Estimates, from a fitted model

For each compound: ML-estimated elastic constant C11 [GPa]; ML-estimated thermal conductivity [W m⁻¹ K⁻¹]
Y1.6Zr0.4Cd17 = 110 28.3
Br₂CaO₆ = 61 1.96
TaVW (Im3̄m) = 330 49.4
PPt = 270 19.7
Ni0.1Mg0.9F2 = 150 7.6
ClFMn = 80 2.47
Ge₇Ta₃ = 290 14.9
YbCo4O12 = 130 4.09
B₂Re₅Si = 550 16.3
Cs2SrF4 = 61 0.99
Fe0.752Mn0.188O = 230 4.58
HSTb = 180 4.11
Co₀.₃Mn₀.₇ = 190 14.2
V₀.₃B₀.₇ = 677 84
CuTi₄ = 170 15.7
lanthanum monoxide = 270 42.8